Surrogate-model predictions

crystal; method; remark; work of separation [J/m^2]
sulvanite-type Cu3TaTe4(100) grown on P-AuBr(001); estimated r²SCAN+rVV10; -; 0.5
C15 ScNi2(110) grown on cubic Ge(110); estimated r²SCAN+rVV10; this method failed a lab check: work of separation; 3.3